These calculated values have been blurred a little, so none is exact

[approximate HSE06] HfZrO4 (Pc), N on O's site next to a vacancy of O, an ordered alloy (remark: a level of N_O–v_O may be missing): binding energy (positive if they attract) (N_O(+1) + v_O(+2) → N_O–v_O(+3)) = 0.69 eV
[approximate HSE06] crystalline InGaZnO4, with Ga and Zn ordered in rows, Sn in place of one In atom next to a H interstitial: complex binding energy, Sn_In(+1) + H_i(+1) → Sn_In–H_i(+2) = -0.49 eV